Approximate values from a learned model for real and hypothetical materials (not first-principles results).

| Formula | Functional | Remark | Electron barrier [eV] |
|---|---|---|---|
| cubic Ba$_{3}$SnO (100) deposited on hexagonal WSe$_{2}$ (0001) | ML-r2SCAN+rVV10 with HSE06 band edges | this method failed a lab check | 0.43 |
| P63/mmc AuSn(10-11) on P42/mnm MgSb2O6(001) | ML-r2SCAN+rVV10 with HSE06 band edges | this method failed a lab check | 0.67 |
| hexagonal SrPd$_{5}$ (10$\bar{1}$0) deposited on monoclinic As$_{2}$Te$_{3}$ (100) | ML-r2SCAN+rVV10 with HSE06 band edges | this method failed a lab check | 0.30 |
| hexagonal LiPd (10$\bar{1}$0) deposited on rhombohedral Bi$_{2}$Te$_{2}$Se (0001) | ML-r2SCAN+rVV10 with HSE06 band edges | this method failed a lab check | -0.62 |
| TiAl3-type NbGa$_{3}$ (001) deposited on orthorhombic Bi$_{2}$GeO$_{5}$ (100) | ML-r2SCAN+rVV10 with HSE06 band edges | this method failed a lab check | 0.71 |
| hexagonal LiPd (10$\bar{1}$1) deposited on orthorhombic LaRhO$_{3}$ (001) | ML-r2SCAN+rVV10 with HSE06 band edges | this method failed a lab check | 0.90 |
| orthorhombic PtSi (101) deposited on monoclinic Ga$_{2}$Se$_{3}$ (010) | ML-r2SCAN+rVV10 with HSE06 band edges | this method failed a lab check | 1.06 |
| orthorhombic V$_{3}$B$_{4}$ (112) deposited on cubic InAs (110) | ML-r2SCAN+rVV10 with HSE06 band edges | this method failed a lab check | -0.57 |
| NaCl-type TbAs (100) deposited on B1 MgO (100) | ML-r2SCAN+rVV10 with HSE06 band edges | this method failed a lab check; 4f levels left out | 3.41 |
| hexagonal AlB$_{2}$ (0001) deposited on hexagonal ZnO (11$\bar{2}$0) | ML-r2SCAN+rVV10 with HSE06 band edges | this method failed a lab check | -0.09 |
| Pm-3m PrHg(110) on Pm-3m RbCaF3(100) | ML-r2SCAN+rVV10 with HSE06 band edges | this method failed a lab check; 4f levels left out | 1.13 |
| cubic HoTl (110) deposited on tetragonal PbTiO$_{3}$ (100), coincidence cell 2 | ML-r2SCAN+rVV10 with HSE06 band edges | this method failed a lab check; 4f levels left out | 0.17 |
| orthorhombic BaAg$_{2}$ (011) deposited on monoclinic SrSiO$_{3}$ (100), coincidence cell 3 | ML-r2SCAN+rVV10 with HSE06 band edges | this method failed a lab check | 1.08 |
| perovskite Ti$_{3}$AlN (110) deposited on tetragonal Ba$_{3}$TiS$_{5}$ (001) | ML-r2SCAN+rVV10 with HSE06 band edges | this method failed a lab check | 0.25 |
| rutile-type RuO$_{2}$ (101) deposited on tetragonal CuAlS$_{2}$ (103) | ML-r2SCAN+rVV10 with HSE06 band edges | this method failed a lab check | 2.30 |
| hexagonal C (0001) deposited on tetragonal Ca$_{3}$BN$_{3}$ (110) | ML-r2SCAN+rVV10 with HSE06 band edges | this method failed a lab check | 1.19 |
| Fm-3m YH2(111) on P42/nmc Zn3P2(100) | ML-r2SCAN+rVV10 with HSE06 band edges | this method failed a lab check | 0.65 |
| B2 TbZn (111) deposited on cubic Rb$_{2}$Te (111) | ML-r2SCAN+rVV10 with HSE06 band edges | this method failed a lab check; 4f levels left out | 0.00 |
| Immm Ti3B4(001) on Ima2 Ca2Al2O5(010) | ML-r2SCAN+rVV10 with HSE06 band edges | this method failed a lab check | 1.08 |
| hexagonal NiSb (10$\bar{1}$0) deposited on tetragonal MgH$_{2}$ (110) | ML-r2SCAN+rVV10 with HSE06 band edges | this method failed a lab check | 1.91 |
| tetragonal NbRu (101) deposited on cubic AlSb (110) | ML-r2SCAN+rVV10 with HSE06 band edges | this method failed a lab check | 0.82 |
| tetragonal NbAs (001) deposited on trigonal SrZn$_{2}$P$_{2}$ (0001) | ML-r2SCAN+rVV10 with HSE06 band edges | this method failed a lab check | 0.58 |
| α-Th (100) deposited on orthorhombic CaSnO$_{3}$ (001), coincidence cell 3 | ML-r2SCAN+rVV10 with HSE06 band edges | this method failed a lab check | -0.01 |
| tetragonal WSi$_{2}$ (001) deposited on monoclinic V$_{2}$O$_{5}$ (001) | ML-r2SCAN+rVV10 with HSE06 band edges | this method failed a lab check | 0.31 |
| CsCl-type ErMg (110) deposited on orthorhombic Gd$_{3}$NbO$_{7}$ (010) | ML-r2SCAN+rVV10 with HSE06 band edges | this method failed a lab check; 4f levels left out | 0.65 |
| α-Tl (10$\bar{1}$0) deposited on rhombohedral GeSb$_{2}$Te$_{4}$ (0001) | ML-r2SCAN+rVV10 with HSE06 band edges | this method failed a lab check | -0.20 |
| D03 LaMg$_{3}$ (111) deposited on monoclinic MgWO$_{4}$ (11$\bar{1}$) | ML-r2SCAN+rVV10 with HSE06 band edges | this method failed a lab check | 0.27 |
| cubic Nb$_{3}$Ge (100) deposited on trigonal Pr$_{2}$O$_{2}$Se (0001) | ML-r2SCAN+rVV10 with HSE06 band edges | this method failed a lab check; 4f levels left out | 0.83 |
| hexagonal Ti (0001) deposited on tetragonal NaMgAs (001) | ML-r2SCAN+rVV10 with HSE06 band edges | this method failed a lab check | -0.02 |
| α-Co$_{2}$Si (100) deposited on orthorhombic Si$_{2}$N$_{2}$O (010), coincidence cell 4 | ML-r2SCAN+rVV10 with HSE06 band edges | this method failed a lab check | 4.27 |
| face-centered cubic Ag (110) deposited on tetragonal InGaSb$_{2}$ (100) [zincblende (110)] | ML-r2SCAN+rVV10 with HSE06 band edges | this method failed a lab check | 0.08 |
| body-centered cubic Mo (110) deposited on orthorhombic Al$_{4}$CO$_{4}$ (010) | ML-r2SCAN+rVV10 with HSE06 band edges | this method failed a lab check | 1.82 |